{"formula": "K3P2Br9", "sg": "P-3m1", "xc": "ML-r2SCAN+rVV10", "mean electron mass [m_e]": 0.4}
{"formula": "Li₂Te·5H₂O", "sg": "Cmcm", "xc": "ML-r2SCAN+rVV10", "mean electron mass [m_e]": 0.4}